Calculated results with some random noise added

crystal	space group	case	method	remark	result
germanium	-	C on Ge's site next to Ga on Ge's site	approximate HSE06	-	binding energy (attraction positive) for C_Ge(0) + Ga_Ge(-1) → C_Ge–Ga_Ge(-1) 0.59 eV
Hf0.5Zr0.5O2 in hafnia's polar orthorhombic form, with Hf and Zr in alternate (001) planes	-	Al on Zr's site next to interstitial H	approximate HSE06	-	binding energy associated with Al_Zr(0) + H_i(+1) → Al_Zr–H_i(+1) 0.65 eV
InGaZnO4	P2/m	Al replacing a Ga atom paired with Zn replacing a Ga atom, an ordered alloy	approximate HSE06	-	stabilization energy of the pair in Al_Ga(0) + Zn_Ga(-1) → Al_Ga–Zn_Ga(-1) -0.34 eV
monoclinic HfO2	P21/c	Al at a site normally held by Hf directly beside one Li atom in an interstitial position	approximate HSE06	-	reaction energy gain for Al_Hf(0) + Li_i(+1) → Al_Hf–Li_i(+1) 1.05 eV
monoclinic ZrO2	-	nearest-neighbour configuration of Ga on the Zr sublattice and N substituting for O	approximate HSE06	the host may rearrange around N_O(+3)	binding energy of the complex formed via Ga_Zr(-1) + N_O(+3) → Ga_Zr–N_O(+2) 2.9 eV
cuprite Cu2O	-	substitutional Zn on the Cu site next to Na at a site normally held by Cu	approximate HSE06	-	binding energy with pair and constituents neutral -0.36 eV
beta-Si3N4	-	nearest-neighbor pair of substitutional C on the N sublattice and Al in place of one Si atom	approximate HSE06	-	binding energy (positive if they attract) (Al_Si(-1) + C_N(-1) → Al_Si–C_N(-2)) -1.48 eV
bixbyite In2O3	-	complex of Al on the In sublattice and one Mg atom in place of a host In atom at nearest-neighbour separation	approximate HSE06	the host may rearrange around Al_In–Mg_In(+2); the host may rearrange around Mg_In(+1)	fixed-charge binding energy for Al_In(+1) + Mg_In(+1) → Al_In–Mg_In(+2) -0.5 eV
silicon	-	Au_Si-C_i pair	approximate HSE06	Au_Si–C_i can rearrange into a lower defect	energy lowering upon pairing, Au_Si(-1) + C_i(-1) → Au_Si–C_i(-2) 1.93 eV
wurtzite AlN	-	B_Al-C_N pair	approximate HSE06	-	pair binding energy for a Fermi level at mid-gap 0.57 eV
rutile SnO2	-	1NN complex of the Zn-on-Sn substitution with F on the O sublattice	approximate HSE06	-	fixed-charge binding energy for F_O(+1) + Zn_Sn(-1) → F_O–Zn_Sn(0) 1.48 eV
4H-carborundum	-	complex of vanadium incorporated on the Si sublattice and Al incorporated on the Si sublattice	approximate HSE06 hybrid DFT	-	association energy for Al_Si[-] + vanadium_Si[+] ⇌ (Al_Si–vanadium_Si)[0] (energy released on pairing) 1.04 eV
wurtzite GaN	-	Ca on Ga's site next to Fe on Ga's site	approximate HSE06	-	binding energy of the +1 complex 0.95 eV
zinc-blende InP	F-43m	Be_In substitution next to sulfur at a phosphorus site	approximate HSE06	-	binding energy with pair and constituents neutral 2.16 eV
zinc-blende GaAs	F-43m	B in place of one Ga atom next to an As vacancy	approximate HSE06	B_Ga–v_As can rearrange into a lower defect; v_As can rearrange into a lower defect	binding energy (Fermi level at the valence band's top) 0.1 eV
β-Ga2O3	C2/m	1NN complex of one C atom in place of a host O atom with the Hf_Ga substitutional defect	approximate HSE06	-	binding energy (positive if they attract) (Fermi level at mid-gap) -1.17 eV
hexagonal La2O3	P-3m1	O vacancy paired with interstitial H	approximate HSE06	-	fixed-charge binding energy for v_O(+2) + H_i(+1) → v_O–H_i(+3) -0.54 eV
diamond (C)	-	Be on C's site next to Sn on C's site	approximate HSE06	-	binding energy (positive if they attract) (Be_C(-2) + Sn_C(0) → Be_C–Sn_C(-2)) -1.39 eV
cubic ZnSe	-	H at an interstitial site and Al substituting for Zn side by side	approximate HSE06	-	binding energy (attraction positive) for Al_Zn(+1) + H_i(+1) → Al_Zn–H_i(+2) -0.34 eV
SiGe, ordered as zinc blende (the real alloy is random)	-	complex of boron replacing a silicon atom and boron on the silicon site	approximate HSE06	B_Si–B_Si(-2) can rearrange into a lower defect; B_Si(-1) can rearrange into a lower defect	energy gain upon B_Si(-1) + B_Si(-1) → B_Si–B_Si(-2) -0.68 eV
In0.5Ga0.5As, with In and Ga in alternate (001) planes (the real alloy is mostly random)	-	Si_In-Zn_Ga complex	approximate HSE06	-	charge-neutral pair binding energy 0.71 eV
α-Al2O3	-	nearest-neighbour configuration of the F_O substitutional defect and the O monovacancy	approximate HSE06	-	complex binding energy with E_F at mid-gap 0.46 eV
low quartz (SiO2)	-	complex of Hf substituting for Si and an extra, interstitial H atom	approximate HSE06	-	binding energy of the +1 complex 0.64 eV
α-quartz GeO2	-	Y_Ge-Y_Ge pair	approximate HSE06	Y_Ge can rearrange into a lower defect	binding energy evaluated at mid-gap 1 eV
h-BN	P63/mmc	C on N's site next to a vacancy of B	approximate HSE06	C_N–v_B(+2) can rearrange into a lower defect; C_N–v_B can rearrange into a lower defect; v_B can rearrange into a lower defect	binding energy (attraction positive) for C_N(+1) + v_B(0) + h⁺ → C_N–v_B(+2) 7.17 eV
2H-WS2	P63/mmc	nearest-neighbour pair of O substituting for S and a single Cl atom replacing S	approximate HSE06	-	binding energy (positive if they attract) (Cl_S(0) + O_S(0) → Cl_S–O_S(0)) 0.67 eV
wurtzite BeO	P63mc	V_Be-V_O complex	approximate HSE06	-	complex binding energy for total charge -2 0.48 eV
zinc-blende ZnTe	-	N replacing a Te atom next to a V_Zn vacancy	approximate HSE06	N_Te–v_Zn can rearrange into a lower defect	complex binding energy for total charge 0 0.41 eV
tetragonal SrTiO3	-	nearest-neighbor pair of a missing strontium atom and a scandium atom occupying a titanium site	approximate HSE06	sensitive to the host's soft mode; the perfect host can distort, which the reference lacks	binding energy with the Fermi level at mid-gap -0.23 eV
2H-WSe2	-	nearest-neighbor pair of a hydrogen interstitial and a vacancy on the tungsten site	approximate HSE06	-	charge-conserving binding energy for v_W(-1) + H_i(+1) → v_W–H_i(0) 1.25 eV
rock-salt MgO	-	Mg monovacancy paired with the V_Mg defect at nearest-neighbour distance	approximate HSE06	v_Mg–v_Mg(-4) may not be converged	energy lowering upon pairing, v_Mg(-2) + v_Mg(-2) → v_Mg–v_Mg(-4) -1.61 eV